Properties predicted by machine learning for materials that may not exist (not calculations):

With an ML model of a dielectric-dependent hybrid + SOC, we obtain for the β-Al$_{1.25}$In$_{0.25}$Ga$_{0.5}$O$_3$/β-Al$_{0.5}$Ga$_{1.5}$O$_3$ heterojunction (substrate: β-AlGaO$_3$(001)) (remark: this method failed a lab check) an electron barrier from the first layer into the second of -0.2 eV. Calculations on EuPd2Sb2 (space group P4/nmm) with ML-r2SCAN meta-GGA yield a resistivity at 300 K of 40 μΩ cm. Calculations on face-centered cubic Pd(110) on a tetragonal HgCdTe$_2$(100) [zincblende (110)] substrate with ML-r2SCAN+rVV10 with HSE06 band edges (remark: this method failed a lab check) yield an electron barrier of -0.2 eV. With ML-HSE06 hybrid DFT, we obtain for interstitial Li (Li$_{i}$) in monoclinic ErLiO$_2$ (remark: further charges may be stable; 4f levels left out) a transition level above valence band (+1/0) of 5.4 eV.